Machine-learning estimates, not calculations

Formula, Case, Functional, Result
rutile SnO2, Br_O substitution next to substitutional N on the O sublattice, ML-predicted HSE06, complex binding energy with E_F at mid-gap 0.18 eV
monoclinic HfO2, Ba on Hf's site next to La on Hf's site, ML-HSE06, stabilization energy of the pair in Ba_Hf(-2) + La_Hf(-1) → Ba_Hf–La_Hf(-3) -0.08 eV